Read every value below as a machine-learned estimate of what the stated method would give, not as a calculation or measurement. Some random noise has been added.

With exchange and correlation described by surrogate HSE06, the defect-pair binding energy (all species neutral, positive for attraction) for germanium containing the Fe_i defect and substitutional Be on the Ge site as nearest neighbours is 1.6 eV.
Property: association energy (energy released on pairing, with all species neutral); system: a single Sb atom replacing O next to one F atom in place of a host O atom in fluorite CeO2; surrogate HSE06 value: about 1.67 eV.
Next is the Bi_Si substitutional defect sitting between the IrSn2 film and the Si(110) surface (remark: an idealized interface), where surrogate r2SCAN puts the minimum segregation energy (interface minus semiconductor interior, at the most favourable site) at -1.5 eV.
Our surrogate HSE06 estimate of the pair binding energy (energy of the isolated neutral defects minus that of the neutral pair) for the V_O defect paired with the Ca-on-Be substitution at nearest-neighbour distance in wurtzite BeO is about 2.1 eV.
When a single Sn atom replacing Ge paired with S substituting for O at nearest-neighbour distance in GeO2 (P42/mnm) is treated with surrogate HSE06, the neutral binding energy (referenced to the two isolated neutral defects, positive if pairing is favoured) is -0.4 eV.
Our surrogate HSE06 estimate of the binding energy (drop in energy from two distant neutral defects to one neutral pair) for substitutional Na on the Ga site adjacent to Re occupying one In site in In0.5Ga0.5As, with In and Ga in alternate (001) planes (the real alloy is mostly random) is about 0.6 eV.
